Estimated by a model fitted to DFT

According to ML-estimated r2SCAN+rVV10, cubic dititanium carbide (111) with an orthorhombic Y4C5(100) overlayer has an interface separation energy of 2.45 J/m².
According to ML-estimated r2SCAN+rVV10, tetragonal gold(I) iodide (001) with a cubic cobalt aluminide (110) overlayer (remark: this method failed a lab check: work of separation) has an interface separation energy of 0.67 J/m².